Output of a DFT surrogate (not simulated directly):

With ML-r²SCAN+U shifted to the HSE06 gap, we obtain for V3FrS2O11 [#164] a refractive index at 589 nm (across c) of 1.8.
Calculations on K3YIn2O6 [#14] with ML-r²SCAN shifted to the HSE06 gap yield an efficiency of an ideal solar cell 0.5 μm thick by direct absorption of 0 %.